Machine-learning estimates, not calculations

{"formula": "2H-MoS2", "sg": "P63/mmc", "case": "one Be atom in place of a host Mo atom in the first coordination shell of Re substituting for Mo", "xc": "ML-HSE06", "remark": "shallow levels aren't counted", "0/-1 charge-state transition energy above the VBM [eV]": 0.18}
{"formula": "monoclinic HfO2", "sg": "P21/c", "case": "P on O's site next to interstitial Li", "xc": "estimated HSE06", "neutral complex dissociation energy [eV]": 3.61}
{"formula": "monoclinic Ga2O3", "case": "Fe on Ga's site next to Mo on Ga's site", "xc": "ML-HSE06", "remark": "shallow levels aren't counted", "transition level below conduction band (+3/+2) [eV]": 2.94}
{"formula": "4H-SiC", "case": "iron replacing a silicon atom next to germanium in place of one silicon atom", "xc": "ML-HSE06", "remark": "shallow levels aren't counted", "0/-1 thermodynamic level (from VBM) [eV]": 1.26}
{"formula": "h-BN", "sg": "P63/mmc", "case": "1NN complex of a single Se atom replacing N with substitutional Si on the B site", "xc": "ML-predicted HSE06", "remark": "shallow levels aren't counted", "thermodynamic charge transition level (+2/+1) from the valence band [eV]": 1.81}
{"formula": "silicon", "case": "complex of a Cr_i interstitial and a Mn_i interstitial", "xc": "ML-estimated HSE06", "defect-pair binding energy for Cr_i(+1) + Mn_i(+1) → Cr_i–Mn_i(+2) [eV]": 0.35}
{"formula": "β-Si3N4", "case": "Ga_Si substitutional defect adjacent to Zr occupying one Si site", "xc": "estimated HSE06", "neutral complex dissociation energy [eV]": 0.08}
{"formula": "InGaZnO4", "sg": "P2/m", "case": "B on Zn's site next to S on O's site, an ordered alloy", "xc": "ML-predicted HSE06", "reaction energy gain for B_Zn(+1) + S_O(+4) → B_Zn–S_O(+5) [eV]": 0.07}
{"formula": "HfSiO4", "sg": "I41/amd", "case": "substitutional Mn on the Si site and a single Ag atom replacing Hf side by side", "xc": "ML-predicted HSE06", "remark": "shallow levels aren't counted", "+1/0 level, VBM-referenced [eV]": 0.76}
{"formula": "InGaAs2", "case": "mobile interstitial Si in charge state 0, ordered zinc-blende", "xc": "ML-estimated HSE06", "migration energy [eV]": 0.59}
{"formula": "Mo", "sg": "Im-3m", "case": "Be_Mo–V_Mo complex, bcc", "xc": "estimated r2SCAN", "migration barrier [eV]": 1.38}
{"formula": "wurtzite GaN", "case": "Y substituting for Ga adjacent to a single Ti atom replacing Ga", "xc": "ML-HSE06", "binding energy at E_F = the valence band's top [eV]": 0.17}
{"formula": "alpha-SnO", "sg": "P4/nmm", "case": "Cl_i defect paired with the Ta_Sn substitutional defect at nearest-neighbour distance", "xc": "ML-predicted HSE06", "binding energy at E_F = the conduction band's bottom [eV]": 0.6}
{"formula": "YF3", "sg": "Pnma", "case": "Co migration by the interstitial mechanism, orthorhombic, charge +3", "xc": "ML-estimated r2SCAN", "energy barrier for diffusion (excluding formation) [eV]": 2.1}
{"formula": "baddeleyite (ZrO2)", "case": "nickel at a zirconium site paired with a sulfur atom occupying an oxygen site", "xc": "ML-estimated HSE06", "remark": "shallow levels aren't counted", "thermodynamic charge transition level (-2/-3) from the valence band [eV]": 4.96}
{"formula": "rhombohedral LaAlO3", "case": "single Na atom replacing Al directly beside one Ga atom in place of a host La atom", "xc": "ML-HSE06", "remark": "shallow levels aren't counted", "-2/-4 level relative to the VBM [eV]": 5.01}
{"formula": "cubic ZnSe", "case": "In-on-Zn substitution paired with interstitial O at nearest-neighbour distance", "xc": "surrogate HSE06", "binding energy of the complex formed via In_Zn(+1) + O_i(0) → In_Zn–O_i(+1) [eV]": 0.07}
{"formula": "alpha-quartz GeO₂", "sg": "P3₁21, #152", "case": "Al atom occupying a Ge lattice site neighboring vanadium at an interstitial site", "xc": "estimated HSE06", "E_bind (> 0 is attractive) for EF = Ev + Eg/2 [eV]": 2.16}
{"formula": "fluorite CaF2", "case": "nearest-neighbor pair of Zn substituting for Ca and Si substituting for Ca", "xc": "surrogate HSE06", "binding energy of the pair in charge state -4 [eV]": 0.23}
{"formula": "theta-Al2O3", "sg": "C2/m", "case": "Ag_Al-B_Al pair", "xc": "ML-HSE06", "binding energy of the -1 complex [eV]": 0.6}
{"formula": "alpha-quartz SiO2", "case": "1NN complex of substitutional B on the Si site with one As atom in place of a host Si atom", "xc": "surrogate HSE06", "complex binding energy with E_F at mid-gap [eV]": 1.44}
{"formula": "wurtzite ZnO", "sg": "P63mc", "case": "C on Zn's site next to Ga on Zn's site", "xc": "ML-predicted HSE06", "binding energy (positive if they attract) (C_Zn(+2) + Ga_Zn(+1) → C_Zn–Ga_Zn(+3)) [eV]": -0.65}
{"formula": "bulk 2H-WS2", "case": "F_S-Te_S pair", "xc": "estimated HSE06", "binding energy associated with F_S(+1) + Te_S(0) → F_S–Te_S(+1) [eV]": 0.22}
{"formula": "tetragonal SrTiO3", "sg": "I4/mcm", "case": "Ca_Sr-N_O complex", "xc": "ML-estimated HSE06", "remark": "shallow levels aren't counted", "transition level above valence band (+2/-1) [eV]": 1.65}